Neural-network predictions

[ML-GW (G₀W₀@HSE06)] BaSn2S3 (space group C2/c): predicted band gap = 2.02 eV
[ML-r2SCAN+rVV10 with HSE06 band edges] interface between Ga (010) and rhombohedral trifluoride-structured AlF3 (11−20): electron barrier = 2.17 eV
[ML-r2SCAN+rVV10 with HSE06 band edges] P63/mmc Mg(0001) on R-3m AgScO2(11-20), fit 4 (remark: this method failed a lab check): electron barrier = 0.81 eV
[ML-r²SCAN] Mn2Nb2PSe (space group Cmcm): bulk modulus = 117 GPa